| crystal | symmetry | system | method | remark | result |
|---|---|---|---|---|---|
| PdSn/AlGaN2 (000-1) interface | - | - | ML-r²SCAN with HSE06 band edges | this method failed a lab check | electron Schottky barrier 2.64 eV |
| hexagonal AgLa3SiSe7 | P6_3 | V_Ag | ML-HSE06 | further charges may be stable | transition level ε(+1/0) measured from the VBM 0.32 eV |
| monoclinic NiSbTe | P2_1/c | V_Te[0], in the tellurium-rich limit | ML-r²SCAN | - | defect formation energy 1.80 eV |
| orthorhombic Sn4Rh5La2 | Fmmm | (010)-oriented surface | ML-RPBE | - | energy of carbon adsorption with the revised Perdew–Burke–Ernzerhof (RPBE) functional 2.53 eV |
| orthorhombic Sn2Sc7Se2S4 | Pmmm | - | ML-HSE06 | - | predicted band-gap energy 0.00 eV |
| Pbcn Mo2C(010) on Fm-3m ZrO2(110) | - | - | ML-r²SCAN+rVV10 | this method failed a lab check | work per unit area to separate the interface into two free surfaces 2.42 J m⁻² |
| Tc in the Ag matrix (T = 400 K) | - | - | ML-r²SCAN | - | GB segregation free energy -0.04 eV |
| tetragonal Mg2B24C | P-4n2 | H_i, at the defect's most favorable μ limit | ML-r²SCAN with HSE06 band edges | further charges may be stable | defect formation energy at mid-gap 2.33 eV |
| monoclinic pentabismuth heptaoxide nitrate | P2_1/c | Ti_Bi | ML-r²SCAN with HSE06 band edges | further charges may be stable | transition level ε(0/-1) measured from the VBM 3.41 eV |
| orthorhombic SnGd2S5 | Pbam | V_Gd[0], in the gadolinium-rich limit | ML-r²SCAN+rVV10 | - | defect formation energy 8.06 eV |
| orthorhombic Rh3IrNiSr2N4 | Fmmm | - | ML-r²SCAN | - | predicted band-gap energy 0.00 eV |
| monoclinic Zn2RbKCsF7 | P2/c | - | ML-r²SCAN | - | predicted band-gap energy 5.05 eV |
| amorphous Al41Mg34Si16Sc9 oxide | - | - | ML-r²SCAN | a learned potential made the glass | E_form -3.08 eV atom⁻¹ |
| monoclinic SnAl2Ag2S6 | C2/m | S_Al, at the defect's most favorable μ limit | ML-r²SCAN with HSE06 band edges | further charges may be stable | defect formation energy at mid-gap 2.02 eV |
| monoclinic Bi2Ca6AsP | P2_1/c | La_Ca | ML-HSE06 | further charges may be stable | transition level ε(0/-1) measured from the VBM 1.56 eV |
| melt-quenched amorphous Hf–Si–Sr–O–N (15.7 at.% Hf, 11.2 at.% Si, 10.5 at.% Sr, 59.5 at.% O and 3.1 at.% N) | - | - | ML-r²SCAN | a learned potential made the glass | static relative permittivity εr 12.1 |